At the ML-r2SCAN level, Nd2MoC2 (space group #69) shows an unscreened plasma frequency of 2.70 eV.
According to ML-r²SCAN+rVV10, amorphous Si0.46Al0.36P0.18O1.91 (remark: a learned potential made the glass) has a ΔE_form of -2.91 eV atom⁻¹.
At the ML-r²SCAN+rVV10 level, a-Ge–Ti–Si–O (16.3 at.% Ge, 12 at.% Ti, 5 at.% Si and 66.7 at.% O) (remark: a learned potential made the glass) shows a volumetric mass density of 3.47 g cm⁻³.
At the ML-r²SCAN with HSE06 band edges level, VRh3 on c-BN(110) (remark: this method failed a lab check) shows an n-type barrier height of 3.12 eV.